Estimates for ideal, clean interfaces

{"compound": "rhombohedral ZnPtF6(01-12)/4H SiC(11-20) stack", "method": "surrogate r²SCAN+rVV10", "work of separation per unit area [J/m2]": 2.4}
{"compound": "hexagonal Dy(10-10)/orthorhombic IrGe(101) stack", "method": "surrogate r²SCAN+rVV10", "work of separation per unit area [J/m2]": 3.6}
{"compound": "cubic VN(100)/cubic ZrN(100) stack", "method": "surrogate r²SCAN+rVV10", "work of separation per unit area [J/m2]": 1.8}
{"compound": "hexagonal YCu5(0001)/rhombohedral KNdTe2(10-11) stack", "method": "surrogate r²SCAN+rVV10", "remark": "this method failed a lab check: work of separation", "work of separation per unit area [J/m2]": 0.9}
{"compound": "orthorhombic ScGe2(010)/tetragonal MgH2(110) stack", "method": "surrogate r²SCAN+rVV10", "remark": "this method failed a lab check: work of separation", "work of separation per unit area [J/m2]": 1.1}
{"compound": "cubic LaZn(100)/WC-type MoP(10-10) stack", "method": "surrogate r²SCAN+rVV10", "work of separation per unit area [J/m2]": 3.4}
{"compound": "cubic ScSe(100)/monoclinic TaAs2(10-1) stack", "method": "surrogate r²SCAN+rVV10", "work of separation per unit area [J/m2]": 1.4}
{"compound": "hexagonal Na3Sb(0001)/orthorhombic SrSi6N8(010) stack", "method": "surrogate r²SCAN+rVV10", "work of separation per unit area [J/m2]": 0.7}
{"compound": "R-3m B6As(10-11) on Fm-3m RbH(110)", "method": "surrogate r²SCAN+rVV10", "work of separation per unit area [J/m2]": 1.2}
{"compound": "tetragonal Ta2Ni(110)/cubic Pd3Sn(111) stack", "method": "surrogate r²SCAN+rVV10", "work of separation per unit area [J/m2]": 4.3}
{"compound": "tetragonal MgF2(100)/rhombohedral RbLuO2(0001) stack", "method": "surrogate r²SCAN+rVV10", "work of separation per unit area [J/m2]": 0.2}
{"compound": "tetragonal Hf2Si(211)/fcc Rh(100) stack", "method": "surrogate r²SCAN+rVV10", "work of separation per unit area [J/m2]": 5.8}